Rough figures, taken from calculations and perturbed at random

When the Mg_Si-P_C complex in 4H-SiC in P63mc is calculated with approximate HSE06, the binding energy (attraction positive) for Mg_Si(-2) + P_C(+1) → Mg_Si–P_C(-1) is 1.08 eV.

We ran approximate HSE06 on the Sn_Ga-Ti_Ga complex in monoclinic Ga2O3 and found that its binding energy evaluated at the conduction band's bottom is -0.26 eV.

We ran approximate HSE06 on a nearest-neighbor pair of C substituting for Si and substitutional B on the Si sublattice in zinc-blende SiGe (an ordered alloy) (remark: B_Si–C_Si(-1) can rearrange into a lower defect; B_Si(-1) can rearrange into a lower defect; C_Si(0) can rearrange into a lower defect) and found that its binding energy (positive if they attract) (Fermi level at mid-gap) is -0.11 eV.

We ran approximate HSE06 on a complex of C replacing a Si atom and a Zr atom occupying a Si site in quartz (SiO2) in P3221 (remark: C_Si–Zr_Si(-2) has rearranged away from the named sites; the host may rearrange around C_Si–Zr_Si(-2); some electrons of C_Si(-2) may be the host's own; the host may rearrange around C_Si(-2)) and found that its energy gain upon C_Si(-2) + Zr_Si(0) → C_Si–Zr_Si(-2) is 2.77 eV.

We ran approximate HSE06 on Si on Hf's site next to a vacancy of Hf in HfZrO4 in Pc (an ordered alloy) (remark: the host may rearrange around Si_Hf–v_Hf(0); v_Hf(0) can rearrange into a lower defect; the host may rearrange around v_Hf(0); v_Hf can rearrange into a lower defect) and found that its binding energy (positive if they attract) (Si_Hf(0) + v_Hf(0) → Si_Hf–v_Hf(0)) is 1.16 eV.

When Cd occupying one Ga site adjacent to Fe substituting for Ga in wurtzite GaN in P63mc is calculated with approximate HSE06, the binding energy of the -1 complex is 0.26 eV.

We ran approximate HSE06 on La on Al's site next to interstitial Cu in α-Al2O3 (remark: the host may rearrange around La_Al–Cu_i(-1); the host may rearrange around Cu_i(-1)) and found that its energy gain upon La_Al(0) + Cu_i(-1) → La_Al–Cu_i(-1) is 0.91 eV.